Compound & Symmetry & System & Theory & Energy of formation [eV] \\
\hline
rhombohedral strontium orthophosphate & R3̄m, No. 166 & neutral oxygen vacancy, O-rich growth conditions & ML-r2SCAN & 5.2 \\
orthorhombic AlMnEuO₄ & Imma, No. 74 & neutral oxygen vacancy, O-rich growth conditions & ML-r2SCAN & 4.6 \\
Li2Co3TaO8 & P4332 & neutral O vacancy, O-rich & ML-r²SCAN+rVV10 & 4.4 \\
cubic Al₂IrLi & Fm3̄m, No. 225 & neutral lithium vacancy, Li-rich growth conditions & ML-r2SCAN & 0.8 \\